GdO₆SbSi (P4₂nm, No. 102)
functional: ML-HSE06
electronic part of the relative permittivity (ε_el): 3.7

AgBr₅Ge₂ (C2/m, No. 12)
functional: ML-r²SCAN
ε_elec from r2SCAN: 5.6

CaSrMnHfO6 (P1)
functional: ML-HSE06
electronic part of the relative permittivity (ε_el): 4.9

sodium lanthanum tantalum oxide NaLaTa₂O₇ (Cmc2₁, No. 36)
functional: ML-HSE06
electronic part of the relative permittivity (ε_el): 4.1

O₉Si₂V₂ (Fdd2, No. 43)
functional: ML-r²SCAN
electronic part of the relative permittivity (ε_el): 2.8

ordered Sr₀.₅Ca₀.₅TiO₃ (Pc, No. 7)
functional: ML-HSE06
electronic part of the relative permittivity (ε_el): 4.9

La₃N₇Se (Cmcm, No. 63)
functional: ML-r2SCAN and HSE06
electronic part of the relative permittivity (ε_el): 7.2

BLiS₃Sr (Pnma, No. 62)
functional: ML-HSE06
electronic part of the relative permittivity (ε_el): 4.2

AlB₂N₃ (Imm2, No. 44)
functional: ML-r2SCANh
electronic part of the relative permittivity (ε_el): 4.4

CuO₈P₂Ti (P2₁/m, No. 11)
functional: ML-HSE06
electronic part of the relative permittivity (ε_el): 3.2

AuV4O8 (Pnna)
functional: ML-r2SCAN+U and HSE06
electronic part of the relative permittivity (ε_el): 7.5

AlBeLa₃Po₇ (P6₃, No. 173)
functional: ML-r2SCAN and HSE06
electronic part of the relative permittivity (ε_el): 10

Na2Pb(CO3)2 (R-3)
functional: ML-HSE06
electronic part of the relative permittivity (ε_el): 2.9

H₄InSn₈Te₁₂Tl₃ (P6₃mc, No. 186)
functional: ML-r2SCANh
electronic part of the relative permittivity (ε_el): 13

terbium(III) phosphate (I4/mmm, No. 139)
functional: ML-r²SCAN
ε_elec from r2SCAN: 3.1

potassium lanthanum niobium oxide KLa₂NbO₆ (C2/m, No. 12)
functional: ML-HSE06
electronic part of the relative permittivity (ε_el): 3.7